Estimates for ideal, clean interfaces

At the surrogate r2SCAN+rVV10 level, K₂PtCl₆(110) (Fm3̄m) with an Ir(110) (Fm3̄m) overlayer (remark: this method failed a lab check: work of separation) shows a work of interfacial separation of 1.41 J m-2. According to surrogate r2SCAN+rVV10, Cu(001) on AlN(10−10) (wurtzite structure) (remark: this method failed its lab check) has a work of separation (WoS) of 2.24 J m-2.